Estimated by a model fitted to DFT

We ran surrogate r2SCAN+rVV10 on Ga(010) on In2O3(0001) (corundum structure) (remark: this method failed a lab check: a work of adhesion's change between two substrates) and found that its work of separation is 1.73 J/m². When the hexagonal LaZn5(11-21)/orthorhombic CaTi2O4(010) interface is calculated with surrogate r2SCAN+rVV10, the work of separation is 1.71 J/m². We ran surrogate r2SCAN+rVV10 on R32 Ni3S2(21-31) on P63/mmc Re(0001) and found that its work of separation is 2.65 J/m². When the H-phase Ti2AlN(0001)/orthorhombic CoB(110) interface is calculated with surrogate r2SCAN+rVV10, the work of separation is 5.31 J/m². When the tetragonal RbAlF4(001)/α-GaF3(01-12) interface is calculated with surrogate r2SCAN+rVV10, the work of separation is 0.22 J/m². We ran surrogate r2SCAN+rVV10 on S-terminated Ti2SC(0001) covered by Fe(110) (remark: this method has passed no lab check, and failed one on pairs that react) and found that its work of separation is 2.55 J/m². We ran surrogate r2SCAN+rVV10 on the monoclinic Nb6C5(110)/monoclinic TaSe3(10-1) interface and found that its work of separation is 1.77 J/m². We ran surrogate r2SCAN+rVV10 on Re-terminated ReB2(0001) covered by Cr(110) (remark: this method has passed no lab check, and failed one on pairs that react) and found that its work of separation is 5.43 J/m².